Estimates, from a fitted model

Table. ML-estimated Debye characteristic temperature [kelvin].
iron nitride FeN₂, 758
GdSr20Os2, 131
BaPb₂ intermetallic, 143
BaCu2Ga9, 292
Nb₀.₂₅Ta₀.₇₅ intermetallic, 252
Al1.01Co0.495Ni0.4455Pd0.0495, 520
Ba₅CuPb₃ intermetallic, 144
Cu1 Ge2, 321
Cu1 Ge2 Hf1, 346
SrFe₂As₂Sn₀.₀₀₇₅Ge₀.₀₀₇₅, 262
Sr₂CuTe₀.₈₄W₀.₁₆O₆, 394
LuNi₀.₆₈Si₂.₈₈Al₀.₂₅, 457
platinum vanadium sulfide PtV₂S₄, 320
Zr₂Ni₀.₄₅Fe₀.₅₅ intermetallic, 235
scandium silver germanide ScAg₂Ge₂, 287
Au2 Ge2 Tm1, 204
PdPb₀.₉₄Te₀.₃O₁.₇, 207
cesium oxide CsO₈, 176
titanium cobalt arsenide TiCoAs, 482
Ta₃Rh₄Bi₄ intermetallic, 210
CuRh2Se3.4Te0.6, 194
ScCu4P12, 482
Cs3 S8 Sb4, 147
CuIr₂Te₃.₆₆S₀.₃₄, 162